Surrogate-model predictions

ML-predicted HSE06 gives diffusing Lu interstitials in the +3 charge state in LaAlO3 (rhombohedral) a migration barrier of 2.24 eV.
ML-estimated r2SCAN gives migration of interstitial Sn in CdTe in F-43m (zinc-blende, charge 0) a migration energy of 0.62 eV.